Surrogate-model predictions

I4/mmm TiAl3(001) on R-3c Zr3O(10-11) / ML-estimated r²SCAN+rVV10 / work of separation 3.3 J/m²
Ce(001) on LiNbO3(11−20) (lithium niobate structure) / ML-estimated r²SCAN+rVV10 (remark: this method failed a lab check: a work of adhesion's change between two substrates) / work of separation 2.1 J/m²
orthorhombic BaAg2 (112) on top of bcc vanadium (100) / ML-estimated r²SCAN+rVV10 / work of separation 2 J/m²
cubic barium oxide (100) on top of cubic silicon (110) / ML-estimated r²SCAN+rVV10 / work of separation 1 J/m²